Estimates for ideal, clean interfaces

compound & theory & remark & result \\
\hline
F-43m InSb(110) on Pn-3m SiC2N4(100) & ML-estimated r2SCAN+rVV10 & - & work of interfacial separation 1.16 J/m² \\
Pd(111)/YbSi2(11-20) junction & ML-estimated r2SCAN+rVV10 & - & work of interfacial separation 3.91 J/m² \\
Ti6Ge5(110)/ZrNi3(0001) junction & ML-estimated r2SCAN+rVV10 & - & work of interfacial separation 3.76 J/m² \\
Cu(110)/Zr2Si(101) junction & ML-estimated r2SCAN+rVV10 & - & work of interfacial separation 3.29 J/m² \\
Ru(0001)/Mg(10-11) junction & ML-estimated r2SCAN+rVV10 & - & work of interfacial separation 3.07 J/m² \\
Ti5Si3(10-10)/ZnSe2(110) junction & ML-estimated r2SCAN+rVV10 & this method failed a lab check: work of separation & work of interfacial separation 3.23 J/m² \\
Ti3AlC2(0001)/CuAu3(110) junction & ML-estimated r2SCAN+rVV10 & - & work of interfacial separation 4.09 J/m² \\
ZrTe3(001)/Zr5Te4(110) junction & ML-estimated r2SCAN+rVV10 & - & work of interfacial separation 0.81 J/m² \\
Nb3Ge(100)/FeSn(20-21) junction & ML-estimated r2SCAN+rVV10 & - & work of interfacial separation 3.16 J/m² \\
Si3N4(0001) (α-silicon nitride type)/NiAl(110) interface & ML-estimated r2SCAN+rVV10 & this method failed its lab check & work of separation (WoS) 1.82 J/m² \\
TiW(110) [bcc (110)]/Mo3Si(100) junction & ML-estimated r2SCAN+rVV10 & - & work of interfacial separation 4.77 J/m² \\
TaGe2(10-10)/NdS2(100) junction & ML-estimated r2SCAN+rVV10 & this method failed a lab check: work of separation & work of interfacial separation 1.53 J/m² \\
CaTiO3(001)/InAs(110) junction & ML-estimated r2SCAN+rVV10 & - & work of interfacial separation 0.52 J/m² \\
PtGe(101)/Ag5SbS4(010) junction & ML-estimated r2SCAN+rVV10 & this method failed a lab check: work of separation & work of interfacial separation 1.34 J/m² \\
BaGeO3(001)/GaSb(110) junction & ML-estimated r2SCAN+rVV10 & - & work of interfacial separation 0.38 J/m² \\
Ga2AsP(100) [zincblende (110)]/BiNbO4(010) junction & ML-estimated r2SCAN+rVV10 & - & work of interfacial separation 0.48 J/m² \\